Estimates for ideal, clean interfaces

Task: estimate the ML-r2SCAN+rVV10 result for Pnma TiB(210) on P-3m1 BaMg2P2(10-11) (remark: this method failed a lab check: work of separation).
Answer: ideal work of separation 1.45 J/m^2

Q: What does ML-r2SCAN+rVV10 give for Pm-3m KZnF3(100) on Fm-3m PbTe(100)?
A: The ideal work of separation is 0.52 J/m^2.

Q: What does ML-r2SCAN+rVV10 give for P63/mmc Ti2InN(10-10) on Pmmm KAuO2(001) (remark: this method failed a lab check: work of separation)?
A: The ideal work of separation is 0.25 J/m^2.

Task: estimate the ML-r2SCAN+rVV10 result for DyH$_2$(111)/SnSe(100) (Pnma) (remark: this method failed a lab check: work of separation).
Answer: ideal work of separation 0.81 J/m^2

Task: estimate the ML-r2SCAN+rVV10 result for ScSi(010)/CaMg$_2$N$_2$(0001) (remark: this method failed a lab check: work of separation).
Answer: ideal work of separation 1.15 J/m^2

Q: What does ML-r2SCAN+rVV10 give for Nb$_5$Si$_3$(101)/Pd$_{16}$S$_7$(110)?
A: The ideal work of separation is 3.91 J/m^2.

Q: What does ML-r2SCAN+rVV10 give for LiO(11$\bar{2}$0)/K$_2$Pt(110)?
A: The ideal work of separation is 1.09 J/m^2.

Task: estimate the ML-r2SCAN+rVV10 result for Fm-3m Cu(100) on P63/mmc BaAgSb(10-12) (remark: this method failed a lab check: work of separation).
Answer: ideal work of separation 1.71 J/m^2